Source of all values: a machine-learned model estimating the named method's output, not calculations or measurements. Some random noise has been added.

When the Sc(0001)/Ta-terminated Ta$_{2}$B(001) (CuAl2 structure) junction incorporating carbon at a coverage of 1.40 ML (remark: not checked against measurements) is treated with ML-predicted DFT-r2SCAN, the relaxed separation energy per unit area is 3.50 J m-2.
For the work of separation after relaxation for the Cu(111)/HfSiO$_{4}$(101) (zircon structure) interface with chlorine at 0.62 monolayer coverage (remark: not checked against measurements), the ML-predicted DFT-r2SCAN value is about 0.47 J m-2.
For the relaxed work of adhesion of a film of In(101) on B-terminated VB$_{2}$(0001) (aluminium diboride structure) with chlorine at a dose of 1.2e15 cm^-2 at the interface (remark: this method has passed no lab check, and failed one on pairs that react), ML-predicted r²SCAN+rVV10 yields 0.43 J m-2.
The work of separation after relaxation that ML-predicted r²SCAN+rVV10 assigns to Ag(001) on TiN(001) (rock salt structure) with 5.0 atoms of chlorine per square nanometre between them (remark: this method has passed no lab check, and failed one on pairs that react) is 0.8 J m-2.
For MoB(112) (α-MoB structure) covered first with 2.6 chromium atoms per square nanometre and then with RuAl(110) (remark: this method has passed no lab check, and failed one on pairs that react), we find the ML-predicted r²SCAN+rVV10 separation energy per unit area (after relaxation, impurity kept on the side that minimizes the energy) to be 4.14 J m-2.
We report the ML-predicted DFT-r2SCAN relaxed interfacial work of separation for the interface between Os(0001) and GeO$_{2}$(110) (rutile structure) containing 12.6 chlorine atoms per square nanometre (remark: not checked against measurements) as 0.1 J m-2.
In the case of the Cu$_{3}$Au(111)/IrO$_{2}$(110) (rutile structure) junction incorporating nitrogen at 7.5 atoms per nm² (remark: not checked against measurements), the relaxed separation energy per unit area from ML-predicted DFT-r2SCAN is 0.2 J m-2.
Here the relaxed separation energy per unit area for TiO$_{2}$(101) (rutile structure) covered first with 12.0 atoms of manganese per square nanometre and then with Ir(111) (remark: not checked against measurements) is given by ML-predicted DFT-r2SCAN as 2.1 J m-2.
We report the ML-predicted DFT-r2SCAN separation energy per unit area (after relaxation, impurity kept on the side that minimizes the energy) for VN(001) (rock salt structure) covered first with fluorine impurities at 5.2e14 cm⁻² and then with In(101) (remark: not checked against measurements) as 0.8 J m-2.
Estimated work of separation after relaxation for RuAl(110)/WC-terminated W$_{2}$C(110) (ζ-Fe2N structure) with nitrogen at an areal density of 2.5 nm^-2 between film and substrate (remark: not checked against measurements) (ML-predicted DFT-r2SCAN): about 3.4 J m-2.
The predicted relaxed work of separation (cost per unit area of detaching the film, with the impurity on the more favourable face) for the Sn(100)/ZnAl$_{2}$O$_{4}$(001) (spinel structure) junction incorporating a sheet density of 1.1e15 nitrogen atoms per cm² (remark: not checked against measurements), using ML-predicted DFT-r2SCAN, is 0.22 J m-2.
In the ML-predicted r²SCAN+rVV10 description of the Cd(0001)/LaOBr(001) (matlockite structure) interface with aluminum at 1.7 atoms per nm² (remark: this method failed a lab check: a work of adhesion's change between two substrates), the work of adhesion (energy per area to part the interface into relaxed surfaces, leaving the impurity where the energy is lower) is 0.3 J m-2.
